Surrogate-model predictions for real and hypothetical materials (not calculations)

ML-r2SCAN+rVV10 gives TiAl(101) on HfGeO4(001) (scheelite structure) (remark: this method failed a lab check) a work of separation of 2.20 J/m².
ML-HSE06 + spin-orbit coupling gives In0.125Al0.5625Ga0.3125N/Al0.9375Ga0.0625N on ZnO(0001) (remark: this method failed a lab check) a hole barrier from the first layer into the second of 0.17 eV.
ML-r2SCAN+rVV10 predicts that the WSi2(110)–1L PdS2 interface has a unrelaxed work of separation of 1.85 J/m².
ML-HSE06 + spin-orbit coupling gives the AlAsSb (50% Sb)/InAlSb (37.5% In) heterojunction, (001) orientation, at the in-plane lattice constant of GaSb (remark: this method failed a lab check) a hole barrier from the first layer into the second of -0.47 eV.
ML-r2SCAN predicts that Eu4Hf4B8S3O21 in C2 has a mean electron mass of 1.59 m_e.
ML-r2SCAN+rVV10 with HSE06 band edges predicts that the Tl(0001)–1L ZrSe3 interface (remark: this method failed a lab check) has an electron barrier of 0.39 eV.
ML-r2SCAN+rVV10 gives a neutral Se vacancy in Tb6CdSe4 in C2/m (Se-rich) a defect formation energy of 4.78 eV.
ML-r2SCAN with hybrid band edges predicts that amorphous Ga0.9Hf0.1O1.13N0.28 on 3C-SiC (remark: a learned potential made the glass; this method failed a lab check) has an electron barrier of 0.10 eV.
ML-r2SCAN predicts that a TiRe/ZnSe(110) Schottky junction has an interface energy of 0.46 J/m².
ML-r2SCAN+rVV10 with HSE06 band edges gives hexagonal GaS(0001) grown on orthorhombic Rb2PtS2(011) a valence offset (film less substrate) of -1.64 eV.
ML-r2SCAN+rVV10 predicts that the (11-2) surface of Sr2ZnSbAs in P21/m (from the bulk band edges) has an ionization energy of 3.53 eV.
ML-r2SCAN predicts that amorphous Sc71Si20Nb9 (remark: a learned potential made the glass) has a formation energy of -0.26 eV/atom.